Estimates, from a fitted model

For each compound: ML-estimated elastic stiffness constant C33 [GPa]; ML-estimated atomic volume [Å³/atom]; ML-estimated bulk modulus [GPa]
NiGePd is 281 13.27 164
F0.85Br0.15 is 25.5 15.04 9.4
SrPtBr6 is 38.0 31.2 15.2
NbSb is 207 20.7 132
LuCo2B2C is 327 10.46 211
Al0.874H0.0063Mg0.063NZr0.0567 is 326 10.81 187
Mg0.044Hf0.044Al0.8755In0.0365N is 332 10.95 189
CrGe2 is 245 14.39 118
hexagonal Ba2H3BrO6 (P-62m) is 69 14.42 40.0
BeSbP2 is 107 18.84 67
Na3Nd4P3O15 is 198 12.64 108
CdMo2 is 240 17.10 169
LiErSeO4 is 154 13.97 57
Sc5Pt3 is 158 19.43 121
Zr5In4 is 188 22.2 98
KMn3AsF12 is 82 14.10 48.8